Approximate values from a learned model for real and hypothetical materials (not simulated directly).

Rb2TeO4·H2O (space group No. 4) was studied in ML-r2SCAN, where its optical permittivity ε_opt equals 2.51.
BaS4Y2 (space group No. 115) was studied in ML-r2SCAN and r2SCAN+rVV10, where its optical permittivity ε_opt equals 5.68.
Within ML-r2SCAN+U and HSE06, MgO6PtSr3 (space group No. 15) is found to have an optical permittivity ε_opt of 3.85.
B4O8Si (space group No. 5) was studied in ML-r2SCAN and HSE06, where its optical permittivity ε_opt equals 2.78.